{"compound": "orthorhombic As₂Sn₃Se₆", "space_group": "Pna2₁, no. 33", "method": "ML-HSE06", "predicted band gap including spin-orbit coupling [eV]": 0.8}
{"compound": "hexagonal La-Al-V-Ni compound La₁₆AlV₃Ni₄", "space_group": "P-6m2, no. 187", "method": "ML-r2SCAN", "predicted band gap including spin-orbit coupling [eV]": 0.0}
{"compound": "monoclinic Zn(NH₃)₂Cl₂", "space_group": "C2/m, no. 12", "method": "ML-HSE06", "predicted band gap including spin-orbit coupling [eV]": 5.6}
{"compound": "HYUO5", "space_group": "C2/c", "method": "ML-HSE06", "predicted band gap including spin-orbit coupling [eV]": 3.6}
{"compound": "MgCrO4", "space_group": "C2/m", "method": "ML-HSE06", "predicted band gap including spin-orbit coupling [eV]": 3.9}
{"compound": "Cs2Cd3As6", "space_group": "C2", "method": "ML-HSE06", "predicted band gap including spin-orbit coupling [eV]": 1.3}
{"compound": "tetragonal Hf-Zr-Pt compound HfZr₂Pt₉", "space_group": "P4/mmm, no. 123", "method": "ML-r2SCAN", "predicted band gap including spin-orbit coupling [eV]": 0.0}
{"compound": "monoclinic Pr-Pd-Bi compound Pr₂Pd₅Bi₅", "space_group": "C2/m, no. 12", "method": "ML-r2SCAN", "remark": "4f levels left out", "predicted band gap including spin-orbit coupling [eV]": 0.0}
{"compound": "monoclinic Ag-Pd-Zn compound Ag₅Pd₅Zn₂", "space_group": "C2/m, no. 12", "method": "ML-r2SCAN", "predicted band gap including spin-orbit coupling [eV]": 0.0}
{"compound": "trigonal TlAlCr₂O₈ (thallium aluminum chromium oxide)", "space_group": "P-3m1, no. 164", "method": "ML-HSE06", "predicted band gap including spin-orbit coupling [eV]": 3.7}
{"compound": "K3NaGd4W8O32", "space_group": "P-1", "method": "ML-HSE06", "predicted band gap including spin-orbit coupling [eV]": 5.3}
{"compound": "triclinic TlBi₄Cu₃Tc₈O₃₂", "space_group": "P-1, no. 2", "method": "ML-HSE06", "predicted band gap including spin-orbit coupling [eV]": 1.3}
{"compound": "monoclinic SrBiCoO₅ (strontium bismuth cobalt oxide)", "space_group": "P2₁/c, no. 14", "method": "ML-r2SCAN+U", "predicted band gap including spin-orbit coupling [eV]": 1.4}
{"compound": "monoclinic Sr₃Ac₄O₉ (strontium actinium oxide)", "space_group": "Cc, no. 9", "method": "ML-HSE06", "predicted band gap including spin-orbit coupling [eV]": 4.6}
{"compound": "cubic Hf-Fe-Ag compound HfFeAg", "space_group": "F-43m, no. 216", "method": "ML-r2SCAN", "predicted band gap including spin-orbit coupling [eV]": 0.0}
{"compound": "monoclinic Ca-Cu-Al compound Ca₃CuAl₃", "space_group": "C2/m, no. 12", "method": "ML-r2SCAN", "predicted band gap including spin-orbit coupling [eV]": 0.0}